Machine-learning estimates for known or invented materials (not simulated directly):

Zr₅Ba [Cmcm] by ML-r²SCAN → mean interband ε2 from 800 to 2500 nm 44.8
AgCuGa₂Se₄ [I4̄2m] by ML-r2SCAN+rVV10 → mean interband ε2 from 800 to 2500 nm 3.3